{"formula": "trigonal Co₁₂Hf₂YCa₄N₁₆", "sg": "P-3m1", "xc": "ML-OFR2", "formation energy [eV per atom]": -0.66}
{"formula": "BiAl0.5Sc0.5O3/PbTi0.25Ge0.75O3 on KTa0.25Sb0.75O3(001)", "xc": "an ML model of a dielectric-dependent hybrid with spin–orbit coupling", "remark": "this method failed a lab check", "hole barrier from the first layer into the second [eV]": -0.27}
{"formula": "ZnSe/Hg0.3125Zn0.6875S0.6875Se0.3125 on GaAs(001)", "xc": "ML-HSE06 with spin–orbit coupling", "remark": "this method failed a lab check", "hole barrier from the first layer into the second [eV]": 0.14}
{"formula": "amorphous aluminum silicon tantalum oxide (Si/(Al+Si+Ta) = 0.29, Ta/(Al+Si+Ta) = 0.04)", "xc": "ML-r2SCAN", "remark": "a learned potential made the glass", "formation energy [eV/atom]": -3.04}
{"formula": "interface of PbHfₓSn₁₋ₓO₃ (x = 0.75) with potassium niobate on SrTiO₃(001)", "xc": "an ML model of a dielectric-dependent hybrid with spin–orbit coupling", "remark": "this method failed a lab check", "electron barrier from the first layer into the second [eV]": -1.00}
{"formula": "tetragonal Nb₅SiSb₂", "sg": "I4/mcm", "case": "(001) surface plane", "xc": "an ML model of the study of adsorption in HSE06+D4 (starting from r2SCAN's structures)", "adsorption energy of H by HSE06+D4 [eV]": -1.13}
{"formula": "BaRa3Zn12H6", "sg": "Cm", "xc": "ML-r2SCAN", "estimated band gap [eV]": 0.00}
{"formula": "amorphous Si43Sc33Ba24 oxide", "xc": "ML-r2SCAN+rVV10", "remark": "a learned potential made the glass", "Young's modulus [GPa]": 71}